Estimates, from a fitted model

For each compound: ML-estimated Young's modulus [GPa]; ML-estimated energy of formation [eV/atom]; ML-estimated polycrystalline bulk modulus [gigapascals]; ML-estimated Debye θ [kelvin]
TaCrS4 77 -1.04 48 273
TcRh 414 -0.15 290 490
Ti0.98In0.02 120 -0.04 100 402
Ti0.92Ga0.08 126 -0.12 110 399
Ru0.92Co0.08Sb2 184 -0.21 120 334
Ce2CrAs3 112 -1.18 80 267
Ti0.43Zr0.57B2 542 -1.08 240 1020
OAlB2 289 -1.28 170 905
F-43m ZnHfNi2Sb2 136 -0.57 110 300
Y2Yb2Lu2Ge6Se21 50 -1.11 43 204
Zr5Ga2.6Si0.4 164 -0.65 110 337
Al4MgS7 87 -1.42 71 420
zirconium monogermanide (ZrGe) 192 -0.92 130 416
CoN3 170 0.52 110 533
Ba0.42Sn6.21Co4Sb5.79 129 -0.18 90 288
NaHf2As3O12 101 -2.37 79 388